Surrogate-model predictions

formula	system	functional	result
α-Al2O3	B on Al's site next to Cl on O's site	ML-estimated HSE06	binding energy (positive if they attract) (B_Al(+2) + Cl_O(+1) → B_Al–Cl_O(+3)) 0.55 eV
monoclinic HfO2	one K atom in an interstitial position and one F atom in place of a host O atom side by side	surrogate HSE06	energy gain upon F_O(+1) + K_i(+1) → F_O–K_i(+2) -0.14 eV
bixbyite Y2O3	nearest-neighbor pair of O on the Y site and Cl replacing an O atom	ML-predicted HSE06	binding energy (positive if they attract) (Cl_O(+1) + O_Y(-1) → Cl_O–O_Y(0)) 2.14 eV
wurtzite AlN	complex of Re replacing an Al atom and an Al vacancy	ML-predicted HSE06	binding energy (positive if they attract) (Re_Al(+1) + v_Al(-3) → Re_Al–v_Al(-2)) 2.08 eV